Estimated by a model fitted to DFT

| crystal | space group | case | theory | remark | result |
|---|---|---|---|---|---|
| m-HfO2 | - | defect pair of Be at the Hf position and Ti at the Hf position | ML-HSE06 | - | binding energy (positive if they attract) (Be_Hf(+1) + Ti_Hf(0) → Be_Hf–Ti_Hf(+1)) 0.38 eV |
| 4H-SiC | P6_3mc, no. 186 | defect pair of P at the C position and Pt at the C position | ML-predicted HSE06 | shallow levels aren't counted | transition level above valence band (+2/+1) 1.13 eV |
| monoclinic ZrO2 | P2_1/c, no. 14 | defect pair of As at the Zr position and Mn at the Zr position | ML-predicted HSE06 | shallow levels aren't counted | transition level above valence band (+1/0) 1.78 eV |